Estimates for ideal, clean interfaces

With surrogate r2SCAN+rVV10, we obtain for Fm-3m Pt(110) on P63/mmc Mg(10-10) a work of separation of 4.4 J m-2.
With surrogate r2SCAN+rVV10, we obtain for P42/mnm MgF2(101) on P63/mmc SrAgP(10-10) a work of separation of 0.4 J m-2.
Calculations on Cc Ga2Se3(010) on R-3 TiNb3O6(10-11) with surrogate r2SCAN+rVV10 yield a work of separation of 1 J m-2.
With surrogate r2SCAN+rVV10, we obtain for a cubic YPt3(100)/TiSi2(001) [Fddd] junction a work of separation of 4.6 J m-2.
Calculations on a hexagonal VB2(10-12)/tetragonal WB(001) junction with surrogate r2SCAN+rVV10 yield a work of separation of 4.7 J m-2.
With surrogate r2SCAN+rVV10, we obtain for a cubic LaZn(100)/cubic CoAl2O4(100) junction (remark: this method failed a lab check: work of separation) a work of separation of 3.3 J m-2.
Calculations on a CaCu5-type ThIr5(10-10)/trigonal Ti6O(0001) junction with surrogate r2SCAN+rVV10 yield a work of separation of 6 J m-2.
With surrogate r2SCAN+rVV10, we obtain for a trigonal Ag2F(10-10)/rutile RuO2(100) junction a work of separation of 1.1 J m-2.